Estimates for ideal, clean interfaces

[ML-r2SCAN+rVV10] cubic BaMoO3(100)/cubic ZnAl2O4(100) (remark: this method failed a lab check: work of separation): separation work = 2.5 J/m2
[ML-r2SCAN+rVV10] tetragonal Ba2CaWO6(101)/hexagonal LiO(10-10): separation work = 1.1 J/m2
[ML-r2SCAN+rVV10] rhombohedral KLaO2(10-14)/cubic GaSb(110): separation work = 0.4 J/m2
[ML-r2SCAN+rVV10] rhombohedral Ba2NF(0001)/TiO2(101) [I41/amd]: separation work = 1.1 J/m2
[ML-r2SCAN+rVV10] tetragonal Cr5B3(001)/β-W(100): separation work = 6.5 J/m2
[ML-r2SCAN+rVV10] hexagonal NiSb(10-10)/cubic ScSe(100): separation work = 1.2 J/m2
[ML-r2SCAN+rVV10] cubic HfRu(110)/trigonal CaMg2Sb2(0001) (remark: this method failed a lab check: work of separation): separation work = 1.7 J/m2
[ML-r2SCAN+rVV10] hexagonal HfB2(10-11)/rock-salt NdS(100): separation work = 1.7 J/m2
[ML-r2SCAN+rVV10] tetragonal SnO2(100)/double perovskite Ca3WO6(10-1): separation work = 2.4 J/m2
[ML-r2SCAN+rVV10] AlN(10−10)–W(110) interface (remark: this method failed its lab check): ideal work of separation (W_sep) = 3.3 J/m2
[ML-r2SCAN+rVV10] rutile IrO2(100)/cubic MgSe2(110) (remark: this method failed a lab check: work of separation): separation work = 1.8 J/m2
[ML-r2SCAN+rVV10] cubic DyH2(111)/benitoite-type BaTiSi3O9(0001) (remark: this method failed a lab check: work of separation): separation work = 1.8 J/m2